ML-HSE predicts that the (01-1) surface of RbMo6Cl13 [P-1] (from the bulk band edges) has an ionisation energy of 6.80 eV. ML-HSE predicts that the LiMo2O4 (111) surface [Fd-3m, #227] (from the bulk band edges) has an ionisation energy of 3.66 eV. ML-HSE predicts that the (100) surface of Rb2BaSiO4 [P213] (from the bulk band edges) has an ionisation energy of 4.61 eV. ML-HSE predicts that the CsTlCdCl6 (10-11) surface [P312, #149] (from the bulk band edges) has an ionisation energy of 8.42 eV. ML-r²SCAN gives the TaAsO5 (101) surface [P4/nmm, #129] (from the bulk band edges) an ionisation energy of 8.53 eV. ML-r2SCAN+rVV10 gives the (10-1) surface of MnTl8Bi2Se10 [P-1] (from the bulk band edges) an ionisation energy of 4.50 eV. ML-HSE gives the (121) surface of Nb8Si3Sn4GeIr8 [Pm] (from the bulk band edges) an ionisation energy of 4.89 eV. ML-HSE gives the Ba3AgBiO6 (02-21) surface [R-3c, #167] (from the bulk band edges) an ionisation energy of 5.03 eV. ML-r2SCAN+U predicts that the Li3MnAl3O7 (11-20) surface [R-3m, #166] (from the bulk band edges) has an ionisation energy of 4.17 eV. ML-HSE gives the (12-1) surface of Ni2FeGaMo2O8 [P-1] (from the bulk band edges) an ionisation energy of 5.19 eV. ML-HSE gives the RaMgH4 (001) surface [Cmcm, #63] (from the bulk band edges) an ionisation energy of 4.70 eV. ML-r²SCAN predicts that the BaAu2O4 (101) surface [I41/a, #88] (from the bulk band edges) has an ionisation energy of 4.52 eV. ML-HSE gives the Cs2Hg3Br8 (110) surface [I-4, #82] (from the bulk band edges) an ionisation energy of 7.10 eV. ML-HSE gives the FrAsS3 (001) surface [Immm, #71] (from the bulk band edges) an ionisation energy of 5.67 eV. ML-r2SCAN+rVV10 gives the (010) surface of Cs2PdSb2 [Cmcm] (from the bulk band edges) an ionisation energy of 2.37 eV. ML-r2SCAN+U gives the AgFe(SeO4)2 (201) surface [C2/m, #12] (from the bulk band edges) an ionisation energy of 7.69 eV.